Approximate values from a learned model:

With ML-r²SCAN+rVV10, we obtain for a-Zr26.1Al8.7O65.2 (remark: a learned potential made the glass) a formation energy of -3.57 eV per atom. With ML-r²SCAN+rVV10, we obtain for a-Si17.1B13.1Na10.6O59.2 (remark: a learned potential made the glass) a formation energy of -2.70 eV per atom. Calculations on a-Zn21Ga15.5Si6.4O57.1 with ML-r²SCAN+rVV10 (remark: a learned potential made the glass) yield a formation energy of -2.00 eV per atom. With ML-r²SCAN+rVV10, we obtain for a-Y37.4Pb3.3O59.3 (remark: a learned potential made the glass) a formation energy of -3.63 eV per atom. With ML-r²SCAN+rVV10, we obtain for a-GaSiTeSe (atomic ratio Ga:Si:Te:Se = 24:7:45:24) (remark: a learned potential made the glass) a formation energy of -0.27 eV per atom. With ML-r²SCAN+rVV10, we obtain for a-GeSiTeSe (atomic ratio Ge:Si:Te:Se = 29:11:23:37) (remark: a learned potential made the glass) a formation energy of -0.13 eV per atom. With ML-r²SCAN+rVV10, we obtain for a-Bi–Y–Si–O–N (32.6 at.% Bi, 5.1 at.% Y, 5.1 at.% Si, 37.7 at.% O and 19.4 at.% N) (remark: a learned potential made the glass) a formation energy of -1.44 eV per atom. With ML-r²SCAN+rVV10, we obtain for a-ZrSbS (atomic ratio Zr:Sb:S = 21:43:36) (remark: a learned potential made the glass) a formation energy of -0.58 eV per atom.